Output of a DFT surrogate for materials that may not exist.

We ran ML-r²SCAN on Nb6B3N (R3) and found that its smallest principal value of unscreened ħω_p is 2.65 eV.